Rough figures, taken from calculations and perturbed at random.

Our approximate r2SCAN estimate of the upper bound on the 3D migration barrier for H migration by the interstitial mechanism in HfO2 (P21/c, monoclinic, charge -1) (remark: The r2SCAN search in the smaller supercell gave a path whose top lies 0.5 eV above this path's highest saddle in that same cell) is about 1.49 eV.
Approximate r2SCAN | Al on Ga's site next to S on O's site in beta-Ga2O3 (C2/m) | trap level Et − Ev (+2/0) | about 0.5 eV
Within approximate HSE06 with spin–orbit coupling, the impurity segregation energy from the bulk for C in a void of the film (site 3, with 1 Ti and 4 Ge as neighbours) at a contact of amorphous Ti0.50(Si,Ge)0.50 on Si0.5Ge0.5, sample 16 comes to about 0.31 eV.
The trap level Et − Ev (-2/-3) obtained with approximate HSE06 for a vacant B site (Va_{B}) in hexagonal BN (remark: v_B(-3) may not be converged; v_B can rearrange into a lower defect) is 4.54 eV.
According to approximate r2SCAN, the interfacial segregation energy relative to bulk In0.5Al0.5As for interstitial Cu at the In0.5Al0.5As/In0.5Ga0.5As(001) interface (sheet concentration of 1.44×10¹⁴ atoms/cm²) equals about 0.0 eV.
Next is the Si0.5Ge0.5/Ge(001) heterointerface (remark: the alloy is an ordered stand-in), where approximate HSE06 puts the valence-band edge of Si0.5Ge0.5 above that of Ge at -0.15 eV.
